Machine-learning estimates, not calculations

{"formula": "Ni₃P(100) [I-4]/GeO₂(100) [P4₂/mnm] interface", "xc": "ML-predicted r2SCAN+rVV10", "remark": "this method failed a lab check: work of separation", "work of separation W_sep [J m⁻²]": 1.5}
{"formula": "CuBr(100) [F-43m]/SrTiO₃(100) [Pm-3m] interface", "xc": "ML-predicted r2SCAN+rVV10", "work of separation W_sep [J m⁻²]": 0.8}
{"formula": "ZrNi₃(10-10) [P6₃/mmc]/Ba₅Ta₄O₁₅(0001) [P-3m1] interface", "xc": "ML-predicted r2SCAN+rVV10", "remark": "this method failed a lab check: work of separation", "work of separation W_sep [J m⁻²]": 1.5}
{"formula": "SrGa₄(103) [I4/mmm]/Ti₂GaN(10-10) [P6₃/mmc] interface", "xc": "ML-predicted r2SCAN+rVV10", "work of separation W_sep [J m⁻²]": 1.4}
{"formula": "P213 PtAl(110) on C2/m NbAs2(20-1)", "xc": "ML-predicted r2SCAN+rVV10", "work of separation W_sep [J m⁻²]": 2.4}
{"formula": "NbPd₃(101) [I4/mmm]/Bi₂O₂Te(103) [I4/mmm] interface", "xc": "ML-predicted r2SCAN+rVV10", "remark": "this method failed a lab check: work of separation", "work of separation W_sep [J m⁻²]": 2.9}
{"formula": "I4/mcm Co2B(101) on Pm-3n V3Ge(110)", "xc": "ML-predicted r2SCAN+rVV10", "work of separation W_sep [J m⁻²]": 5.7}
{"formula": "Ca₂Ta₂O₇(100) [Fd-3m]/Fe₂O₃(01-12) [R-3c] interface", "xc": "ML-predicted r2SCAN+rVV10", "work of separation W_sep [J m⁻²]": 1.4}
{"formula": "Na(110) [Im-3m]/Ti₂C(111) [Fd-3m] interface", "xc": "ML-predicted r2SCAN+rVV10", "work of separation W_sep [J m⁻²]": 1.3}
{"formula": "Pd(100) [Fm-3m]/PdSi(011) [Pnma] interface", "xc": "ML-predicted r2SCAN+rVV10", "work of separation W_sep [J m⁻²]": 3.9}
{"formula": "KO(010) [Cmce]/Sm₂O₂S(0001) [P-3m1] interface", "xc": "ML-predicted r2SCAN+rVV10", "work of separation W_sep [J m⁻²]": 0.5}
{"formula": "Ru(10-11) [P6₃/mmc]/CuAlO₂(11-20) [P6₃/mmc] interface", "xc": "ML-predicted r2SCAN+rVV10", "remark": "this method failed a lab check: work of separation", "work of separation W_sep [J m⁻²]": 1.9}